Predictions of a model fitted to DFT for real and hypothetical materials

Calculations on Fe13H8F2N4S (space group C2/c) with ML-hybrid DFT (HSE06) yield an estimated VBM–CBM gap of 1.27 eV.
Calculations on LiTi4CuIr3W3 (space group P-31m) with ML-DFT (r2SCAN) yield an ω_p of 3.20 eV.